Estimated by a model fitted to DFT

Within surrogate HSE06, a complex of In on the Hf sublattice and a single I atom replacing O at nearest-neighbour separation in o-HfO2 (space group Pca21) is found to have a binding energy with the Fermi level at the conduction band's bottom of 0.56 eV.

Migration of interstitial Ti in SiC (space group P63mc) (4H, charge 0) was studied in ML-r2SCAN, where its rate-limiting migration barrier equals 2.64 eV.